Estimates from a network trained on simulations for possibly hypothetical materials (not calculations).

According to ML-HSE06, amorphous Ga₃₁.₃Mg₇.₂La₃.₈O₅₃N₄.₆ (remark: a learned potential made the glass) has a predicted gap with tail states of 3.89 eV.
At the ML-HSE06 level, amorphous S-Mg (12 at.% Mg, balance S) (remark: a learned potential made the glass) shows a predicted gap without tail states of 3.00 eV.
According to ML-r²SCAN+rVV10, La2PTe in R-3m has a plasma frequency of 3.58 eV.
At the ML-r2SCAN level, the (1 0 0) facet of Zn₂CoBaGe in P4/mmm shows a surface energy of 0.89 J/m2.